1. triclinic Al2Ge5 (P-1): ML-r2SCAN magnetization M 0.000 μB per atom